Surrogate-model predictions

β-Ga2O3 (space group C2/m), Na_Ga-Ni_i complex
functional: ML-estimated HSE06
remark: shallow levels aren't counted
ε(+1/0) measured down from the conduction band edge: 3.39 eV